Rough figures, taken from calculations and perturbed at random

| formula | system | functional | remark | result |
|---|---|---|---|---|
| ferroelectric orthorhombic HfO2 | 1NN complex of a single Zr atom replacing Hf with Al at a site normally held by Hf | approximate HSE06 | the host may rearrange around Al_Hf(+1) | binding energy for Al_Hf(+1) + Zr_Hf(0) → Al_Hf–Zr_Hf(+1) -0.11 eV |
| bixbyite In2O3 | substitutional Hf on the In site immediately neighbouring Zr at a site normally held by In | approximate HSE06 | - | pair binding energy for a Fermi level at mid-gap -0.22 eV |
| monoclinic Ga2O3 | single Fe atom replacing Ga next to Li substituting for Ga | approximate HSE06 | - | binding energy associated with Fe_Ga(0) + Li_Ga(+1) → Fe_Ga–Li_Ga(+1) 0.56 eV |